Neural-network predictions for materials that may not exist.

We ran ML-r²SCAN+rVV10 with HSE06 band edges on the interface between V(110) and BaF<sub>2</sub>(110) and found that its n-SBH is 2.16 eV.
We ran ML-r²SCAN+rVV10 with HSE06 band edges on Pna21 MgGeN2(100) on Pn-3m SiC2N4(110) and found that its band offset VBM(MgGeN<sub>2</sub>) − VBM(SiC<sub>2</sub>N<sub>4</sub>) is 0.61 eV.
When an orthorhombic Hf<sub>9</sub>B<sub>8</sub>SbP<sub>4</sub>Rh<sub>2</sub>(001) slab in Pmmm is calculated with ML-DFT-r2SCAN, the WF is 4.72 eV.
When Rb2Ag4Te3 in Fm-3m is calculated with ML-DFT-r2SCAN, the CBM effective mass is 0.148 m_e.